Surrogate-model predictions

compound; method; remark; interfacial work of separation [J/m2]
P42/mnm RuO2(110) on Pnma PbCl2(100); ML-estimated r2SCAN+rVV10; this method failed a lab check: work of separation; 0.89
Sr₃Ti₂O₇(001) [I4/mmm] with a HfMo₂(100) [Fd-3m] overlayer; ML-estimated r2SCAN+rVV10; this method failed a lab check: work of separation; 2.44